Learned estimates of DFT results (not calculations)

crystal	method	unrelaxed work of separation [J/m²]
monolayer PdSe2 contacted by 1T-TaS2	ML-r2SCAN+rVV10	0.29
monolayer GaTe contacted by TaC (100)	ML-r2SCAN+rVV10	0.56
monolayer SnS contacted by RhTe2	ML-r2SCAN+rVV10	0.40
monolayer SnSe contacted by CoSi2 (111)	ML-r2SCAN+rVV10	0.94
monolayer MoSSe (Se side down) contacted by Td-WTe2	ML-r2SCAN+rVV10	0.26
monolayer PtSe2 contacted by TiSe2	ML-r2SCAN+rVV10	0.28
monolayer ZrS3 contacted by Pd (111)	ML-r2SCAN+rVV10	1.81
monolayer MoS2 contacted by Cu3Au (111)	ML-r2SCAN+rVV10	0.84
monolayer TiS3 contacted by Rh (100)	ML-r2SCAN+rVV10	3.23
monolayer InSe contacted by TiC (100)	ML-r2SCAN+rVV10	0.36
monolayer ZrS2 contacted by Rh (110)	ML-r2SCAN+rVV10	2.37
monolayer GeSe contacted by Zr (0001)	ML-r2SCAN+rVV10	4.72
monolayer MoSi2N4 on Os(0001)	ML-r2SCAN+rVV10	0.45
monolayer α-In2Se3 (tetrahedral In down) contacted by MoSi2 (110)	ML-r2SCAN+rVV10	1.41
monolayer GaSe contacted by Y (10-10)	ML-r2SCAN+rVV10	5.49
monolayer phosphorene contacted by Os (10-10)	ML-r2SCAN+rVV10	5.03